A machine-learned model estimated all of the following values to approximate the stated functional; they are not calculations or measurements. Some random noise has been added.

Applied to the S-on-Si substitution sitting between the amorphous SnO2 film and the Si(001) surface (remark: an idealized interface; a learned potential made the glass), ML-predicted r2SCAN gives the segregation energy (dopant energy at the best interface site minus that inside the semiconductor) as -1.61 eV.
Estimated segregation energy (minimum dopant energy over interface sites minus its energy within the semiconductor) for Zn on the Ge sublattice at the junction of Co and Ge(110) (remark: an idealized interface) (ML-predicted r2SCAN): -1.7 eV.
Using ML-predicted r2SCAN, we find that the segregation energy per atom (most stable interface position minus a position inside the semiconductor) for one F atom in an interstitial position sitting between the GdSi film and the Si(110) surface (remark: an idealized interface) is -3.28 eV.
ML-predicted r2SCAN | an extra H atom between lattice sites in the interfacial region of WGe2/Si(110) (remark: an idealized interface) | dopant segregation energy | -0.79 eV
Q: What is the ML-predicted r2SCAN segregation energy (dopant energy at the best interface site minus that inside the semiconductor) for Zn on the Si sublattice sitting between the VN film and the Si(110) surface (remark: an idealized interface)? A: -1.7 eV.
For the segregation energy (best interface site versus semiconductor bulk, negative values favour pile-up) for an interface between TiPt3 and Si(111) containing the N-on-Si substitution (remark: an idealized interface), the ML-predicted r2SCAN value is -1.42 eV.
Applied to the V2H/Si(001) heterointerface hosting interstitial Cl (remark: an idealized interface), ML-predicted r2SCAN gives the interfacial segregation energy (energy at the preferred interface site, taking the semiconductor interior as zero) as -1.8 eV.
Note on an extra Mo atom between lattice sites sitting between the amorphous Ti0.8Zr0.2O2 film and the Ge(001) surface (remark: an idealized interface; a learned potential made the glass): segregation energy (energy change on moving the dopant from inside the semiconductor to its most stable interface site) with ML-predicted r2SCAN is -1.56 eV.
